According to ML-HSE06 + spin-orbit coupling, the junction between In₀.₁₂₅Al₀.₁₈₇₅Ga₀.₆₈₇₅As₀.₅Sb₀.₅ and ZnSeTe (Te content 93.75%), (001) orientation, at the in-plane lattice constant of In₀.₆₈₇₅Al₀.₃₁₂₅As (remark: this method failed a lab check) has an electron barrier from In₀.₁₂₅Al₀.₁₈₇₅Ga₀.₆₈₇₅As₀.₅Sb₀.₅ into ZnSe₀.₀₆₂₅Te₀.₉₃₇₅ of 0.72 eV. According to ML-r2SCAN+rVV10, monolayer ZrSe2 on Ag(110) has an unrelaxed work of adhesion of 0.89 J/m2. At the ML-DFT-r2SCAN level, Th₂Pt₃Ge in R3̄m shows an estimated Eg of 0.00 eV. According to ML-r2SCANh, AgGaSnSe4 in I-4 (remark: without LO-TO splitting) has an ω_max(Γ) of 253 cm-1. At the ML-DFT-r2SCAN level, Pd₃₈Mg₆As in Amm2 shows a formation energy per atom of -0.28 eV atom⁻¹. At the ML-DFT-HSE06 level, HfGeTe4 in Cmc21 shows an estimated Eg of 0.70 eV. At the ML-DFT-HSE06 level, O vacancy in C14H5AsO5S2W in P-1 (remark: further charges may be stable) shows an ε(0/1−) − Ev of 2.06 eV. At the ML-DFT-r2SCAN level, GdYAlBi₃O₉ in P2₁/c shows a mean linear CTE at 300 K of 7.4 10⁻⁶/K. According to ML-r2SCAN+rVV10 with HSE06 band edges, CuSe₂ (010) on a cubic GeTe (100) substrate (remark: this method failed a lab check) has an n-type barrier height of 0.58 eV. At the ML-DFT-r2SCAN level, largely disordered HfTi on amorphous HfO2 (remark: a learned potential made the glass) shows an unrelaxed W_sep of 4.36 J/m2. At the ML-r2SCAN+rVV10 with HSE06 band edges level, I4/mmm CsAuCl3(100) on P63mc ZnO(10-10) shows a hole barrier from CsAuCl₃ into ZnO of 0.48 eV. At the ML-DFT-HSE06 level, arsenic incorporated on the chromium sublattice in CrO₃ (chromium trioxide) in Ama2 (remark: further charges may be stable) shows an ε(0/1−) − Ev of 2.19 eV. At the ML-DFT-r2SCAN level, the (100) surface of PtO2 in P43212 (from the bulk band edges) shows an ionization potential of 7.42 eV. According to ML-DFT-r2SCAN, the Ba₃Mo/a-HfSiO₄ interface (remark: a learned potential made the glass) has an unrelaxed W_sep of 2.58 J/m2. At the ML-r2SCAN+rVV10 level, non-crystalline La₀.₃₉Hf₀.₃₅Ta₀.₂₆Ox (remark: a learned potential made the glass) shows an elastic modulus (E) of 101 GPa. According to ML-DFT-r2SCAN, the (100) surface of Ti₁₀Cr₃FeB₁₆ in P4mm has a surface formation energy of 3.28 J/m2. At the ML-DFT-r2SCAN level, the crystalline MoPdN₂/a-ZrO₂ interface (remark: a learned potential made the glass; this method failed a lab check) shows a gate electrode EWF of 4.26 eV. According to ML-RPBE, the (101) surface of Pd₇GeAs₂ in Pmmm has a RPBE adsorption energy of H of -0.16 eV. According to ML-DFT-r2SCAN, the MgPb/a-Al₂O₃ interface, interfacial oxygen 2 nm⁻² (remark: a learned potential made the glass; this method failed a lab check) has a gate electrode EWF of 3.71 eV. At the ML-DFT-r2SCAN level, the (010) surface of BBi (boron bismuthide) in Cmme shows a workfunction of 3.92 eV. At the ML-DFT-r2SCAN level, Mn₃Ta in R3̄m shows a plasma frequency ωp of 1.75 eV. According to ML-r2SCAN and r2SCAN+rVV10, Cu₃TaTe₂Se₂ in Cmm2 has an electronic part of the relative permittivity (εel) of 7.73. At the ML-DFT-r2SCAN level, amorphous Sb64La36 oxide (remark: a learned potential made the glass) shows an E_form of -2.39 eV atom⁻¹. At the ML-DFT-r2SCAN level, the (010) surface of GdCuS₂ in P2₁2₁2₁ (from the bulk band edges) shows an ionization potential of 5.53 eV. At the ML-DFT-r2SCAN level, Pd2Ga on CdSe(0001) shows an energy per unit interface area of 0.87 J/m2. At the ML-DFT-r2SCAN level, non-crystalline Ta₀.₅₆Y₀.₃₆Sc₀.₀₈Ox (remark: a learned potential made the glass) shows a zero-frequency dielectric constant of 19.2. According to ML-DFT-r2SCAN, Al3Co4Ge2B2 in Pmm2 has a bulk resistivity at room temperature of 22.2 μΩ-cm. According to ML-r2SCAN with HSE06 band edges, CoSn2 on AlN(0001) (remark: this method failed a lab check) has an n-type barrier height of 1.98 eV. According to ML-r2SCAN+rVV10, non-crystalline Ga₀.₄₈Si₀.₂₃Zr₀.₁₈Al₀.₁₁Ox (remark: a learned potential made the glass) has an E_form of -2.66 eV atom⁻¹. At the ML-DFT-r2SCAN level, non-crystalline Si-B-O-N (cation ratio Si:B = 63:37, N/(N+O) = 0.59) (remark: a learned potential made the glass) shows a zero-frequency dielectric constant of 5.75. At the ML-HSE06 + spin-orbit coupling level, the junction between InAsP (P content 37.5%) and ZnTe, (110) orientation, at the in-plane lattice constant of GaAs (remark: this method failed a lab check) shows an electron barrier from InAs₀.₆₂₅P₀.₃₇₅ into ZnTe of 0.90 eV. At the ML-DFT-r2SCAN level, Cs₂Be₃S₄ in Ibam shows an effective mass of electrons of 0.55 mₑ.